# ML estimates for materials that may not exist (not calculations)

When a NbSn₂/cadmium selenide (0001̄) Schottky junction is calculated with ML-r²SCAN with HSE06 band edges (remark: this method failed a lab check), the electron barrier height is 0.25 eV.

When La7Y8Sb9P6 (C2/m) is calculated with ML-r²SCAN+rVV10, the compression modulus is 68 GPa.

When B on S's site in Sr3B2S6 (R-3c) is calculated with ML-r²SCAN+rVV10 with HSE06 band edges (remark: further charges may be stable), the trap level E_t − E_v (0/−1) is 2.66 eV.

We ran ML-r²SCAN on MgVPd₄ intermetallic (P4/mmm, No. 123) and found that its shear modulus G is 57 GPa.

We ran ML-r²SCAN with HSE06's shift on amorphous Si₀.₄₁Ti₀.₃₂Ta₀.₂₇O₁.₉₅N₀.₁₂ (remark: a learned potential made the glass; this method failed a lab check) and found that its predicted band gap energy by the Tauc method is 4.17 eV.

When the (130) face of SrCuGe (strontium copper germanide) (C2/m, No. 12) is calculated with ML-r²SCAN, the surface energy is 0.75 J/m^2.

When a K₀.₅Ag₀.₅TaO₃/lanthanum scandate heterostructure grown on KTaO₃(001) is calculated with an ML model of a dielectric-dependent hybrid+SOC (remark: this method failed a lab check), the band offset CBM(LaScO₃) − CBM(K₀.₅Ag₀.₅TaO₃) is 2.50 eV.

We ran ML-r²SCAN+rVV10 with HSE06 band edges on trigonal ThCu₂P₂(0001) on tetragonal copper gallium telluride (110) and found that its band offset VBM(ThCu₂P₂) − VBM(CuGaTe₂) is 0.09 eV.

We ran ML-r²SCAN on Rb₄AgGa₃ intermetallic (I4/mmm, No. 139) and found that its enthalpy of formation is -0.08 eV per atom.

When the (010) face of AgCo(PO₄)₂ (P2₁/m, No. 11) is calculated with ML-r²SCAN, the surface energy is 0.45 J/m^2.

When the bismuth–barium anti-site defect pair in BiBa₂SbO₆ (Cmcm, No. 63) (charge: 0) is calculated with ML-r²SCAN, the energy cost of swapping two nearby atoms is 1.62 eV.

We ran ML-r²SCAN+U on Nd2SiGeO6 (Pmc21) (at 300 K) and found that its isotopically pure lattice thermal conductivity is 2.84 W/(m K).

When interstitial N (Nᵢ) in ZnInGeN₃ (C2/c, No. 15) is calculated with ML-r²SCAN with HSE06 band edges (remark: further charges may be stable), the trap level E_t − E_v (+1/0) is 1.57 eV.

We ran ML-r²SCAN on the (001) face of Al₂SiSe (I4̄2d, No. 122) and found that its surface energy is 0.95 J/m^2.

We ran ML-r²SCAN+U on TmAg(BO₃)₂ (R3̄, No. 148) and found that its electron effective mass is 3.7 mₑ.

When Mg3CoAg8F48 (P-1) is calculated with ML-r²SCAN+U+rVV10, the shear modulus G is 14.6 GPa.

We ran ML-r²SCAN on a ZrPd₃/silicon(111) Schottky junction, with segregated Ti and found that its interface energy E_int is 0.38 J/m^2.

When a VCoSi/Ga₂AsSb(110) Schottky junction is calculated with ML-r²SCAN with HSE06 band edges (remark: this method failed a lab check), the electron barrier height is 0.06 eV.

When the antimony(0001)/titanium monoboride (210) interface is calculated with ML-r²SCAN+rVV10 (remark: this method failed a lab check), the interfacial cleavage energy is 1.53 J/m^2.

When Nb2VO5 (Cmc21) is calculated with ML-r²SCAN+U, the enthalpy of formation is -2.68 eV per atom.

When the Sc impurity in Ni at T = 600 K is calculated with ML-r²SCAN, the GB segregation free energy is -0.94 eV.

We ran ML-r²SCAN on the (201) face of Sr₂Ge (strontium germanide) (Pnma, No. 62) and found that its OOH adsorption energy (r2SCAN) is 1.26 eV.

We ran ML-r²SCAN on an isolated Mg solute atom in Al (Fd3̄m, No. 227) and found that its solution energy relative to the elemental solute is 0.39 eV.

We ran ML-r²SCAN+rVV10 on the (010) surface of Sr2MgSO6 (P21/c) and found that its surface energy is 1.34 J/m^2.

When ScBr₂In₃ (Pmc2₁, No. 26) is calculated with ML-r²SCAN, the predicted energy gap is 0.00 eV.

When Eu₂YTa₂SbO₁₂ (C2/c, No. 15) is calculated with ML-HSEsol, the static k value is 19.2.

We ran ML-r²SCAN on BaLa2I4Br2O18 (C2/c) and found that its static k value is 11.7.

When amorphous Ta₀.₆₅Si₀.₃₅O₁.₆₃N₀.₄₆ is calculated with ML-r²SCAN (remark: a learned potential made the glass), the predicted electronic gap counting tail states is 2.67 eV.

We ran ML-r²SCAN+rVV10 with HSE06 band edges on I4/mcm CoSn2(100) on F-43m BeTe(110) (remark: this method failed a lab check) and found that its electron barrier height is 1.49 eV.

We ran ML-r²SCAN on the (100) surface of ScNbAl2 (P4/mmm) and found that its vacuum work function is 3.89 eV.

When ordered Ga₀.₅Al₀.₅Sb (P1̄, No. 2) is calculated with ML-HSEsol, the ε_inf is 11.6.

We ran ML-GGA-PBEsol on HgCd₄Se₄S (Imm2, No. 44) and found that its compression modulus is 54 GPa.